Estimated by a model fitted to DFT

hexagonal La2O3, copper on the lanthanum site next to an oxygen atom at an interstitial site / ML-HSE06 (remark: shallow levels aren't counted) / 0/-1 level relative to the VBM: 1.64 eV